Estimated by a model fitted to DFT

Crystal  Functional  Remark  W_sep [J/m2]
P-3m1 Ti2O(01-11) on I41/amd Sn(101)  ML-r2SCAN+rVV10  -  2.1
Fm-3m Pt(110) on Cmcm InPO4(001)  ML-r2SCAN+rVV10  this method failed a lab check: work of separation  1.7
Fm-3m Pd(111) on F-43m TiPtGe(110)  ML-r2SCAN+rVV10  this method failed a lab check: work of separation  4.1
I4/mcm Nb5Si3(101) on C2/c Nb2O5(100)  ML-r2SCAN+rVV10  this method failed a lab check: work of separation  2.5
NbP(001)/ScAl3(110) stack  ML-r2SCAN+rVV10  -  3.4
Fm-3m Pt(111) on R32 Ni3S2(10-11)  ML-r2SCAN+rVV10  -  2.4
Sc2C(10-10)/Ta3N5(110) stack  ML-r2SCAN+rVV10  this method failed a lab check: work of separation  4
YMg(110)/ZrC(100) stack  ML-r2SCAN+rVV10  -  2.1